Crystal & Symmetry & Theory & Imaginary part of the dielectric constant due to interband transitions at 2 eV \\
\hline
YIrZn6 & P4/mmm & ML-r2SCAN meta-GGA & 13 \\
Zr$_{3}$Mn$_{2}$Pt & P4/mmm, no. 123 & ML-r2SCAN meta-GGA & 19 \\
CaHoZrCuSn & Cm & ML-r2SCAN meta-GGA & 16 \\
TiFe$_{3}$As$_{4}$ & Pm, no. 6 & ML-r2SCAN meta-GGA & 21 \\
IrAu$_{2}$ & P$\bar{1}$, no. 2 & ML-r2SCAN+rVV10 & 24 \\
Y$_{2}$Pt$_{2}$Sn$_{3}$ & Cmcm, no. 63 & ML-r2SCAN meta-GGA & 21 \\
Sr$_{2}$Cu$_{4}$AuZn$_{3}$ & P$\bar{4}$m2, no. 115 & ML-r2SCAN meta-GGA & 10 \\
Ti$_{2}$NiSn & P2$_{1}$/m, no. 11 & ML-r2SCAN meta-GGA & 18 \\
BaMgRhGa$_{2}$ & Imm2, no. 44 & ML-r2SCAN meta-GGA & 14 \\
Zr$_{6}$NbMo$_{2}$ & C2/m, no. 12 & ML-r2SCAN meta-GGA & 22 \\
Sr$_{5}$Mn$_{3}$ & I4/mcm, no. 140 & ML-r2SCAN meta-GGA & 10 \\
Ge$_{2}$Pd$_{8}$Ni & C2/m, no. 12 & ML-r2SCAN meta-GGA & 19 \\